formula; functional; remark; W_sep [J/m2]
Ti₃AlC(100) (Pm3̄m) deposited on SnSe(010) (Cmcm); ML-r²SCAN+rVV10; this method failed a lab check; 1.63
Fm-3m Pt(111) on F-43m ScNiSb(110); ML-r²SCAN+rVV10; this method failed a lab check; 3.67
Nb₂GaC(101̄0) (P6₃/mmc) deposited on SiC(110) (F4̄3m); ML-r²SCAN+rVV10; this method failed a lab check; 2.27
P63/mmc V2AlC(0001) on Im-3m Ta(100); ML-r²SCAN+rVV10; this method failed a lab check; 4.47
Fm-3m KI(100) on Pca21 HfO2(100); ML-r²SCAN+rVV10; this method failed a lab check; 0.44
BaI₂(100) (Pnma) deposited on MgSiN₂(010) (Pna2₁), lattice match 2; ML-r²SCAN+rVV10; this method failed a lab check; 0.48
R-3m PtCoO2(0001) on C2/m Ga4GeO8(001); ML-r²SCAN+rVV10; this method failed a lab check; 2.83
Pbcn MgNb2O6(100) on P-3m1 La2O3(0001); ML-r²SCAN+rVV10; this method failed a lab check; 1.33
Cu₂ZnSiTe₄(001) (I4̄2m) deposited on TiAlN₂(001) (P4/mmm) [rock salt (100)]; ML-r²SCAN+rVV10; this method failed a lab check; 1.41
AlTi₄N₃(0001) (P6₃/mmc) deposited on Sr₄As₂O(001) (I4/mmm); ML-r²SCAN+rVV10; this method failed a lab check; 1.44
Cu₃NbSe₄(100) (P4̄3m) deposited on Au(111) (Fm3̄m), lattice match 2; ML-r²SCAN+rVV10; this method failed a lab check; 1.03
Co₂FeAl(110) (Fm3̄m) deposited on MgAl₂Se₄(0001) (R3̄m); ML-r²SCAN+rVV10; this method failed a lab check; 0.50
Li(111) (Im3̄m) deposited on SrAgP(0001) (P6₃/mmc); ML-r²SCAN+rVV10; this method failed a lab check; 1.28
SrCO₃(001) (Pnma) deposited on PbTiO₃(100) (Pm3̄m); ML-r²SCAN+rVV10; this method failed a lab check; 1.11
AlP(111)A (F4̄3m) deposited on CuGaSe₂(110) (I4̄2d); ML-r²SCAN+rVV10; this method failed a lab check; 1.48
WTe₂(001) (Pmn2₁) deposited on SrHfO₃(100) (Pm3̄m); ML-r²SCAN+rVV10; this method failed a lab check; 0.47